Br on S's site in AuPS4 (P-1) was studied in ML-hybrid DFT (HSE06) (remark: further charges may be stable), where its transition level ε(−/0) measured down from the CBM equals 0.4 eV. Within ML-DFT (r2SCAN), EuFe5H9O8N2 (C2) is found to have a phonon free energy Fph(50 K) of 152 meV/atom.